Approximate values from a learned model for known or invented materials

When amorphous Sb95Sc5 oxynitride with 5% N is calculated with an ML model of a learned potential, the ρ_mass is 4.7 g/cm³.
We ran an ML model of a learned potential on amorphous SiLaYON (24.8 at.% Si, 11.4 at.% La, 1.9 at.% Y, 46.4 at.% O and 15.5 at.% N) and found that its ρ_mass is 4.1 g/cm³.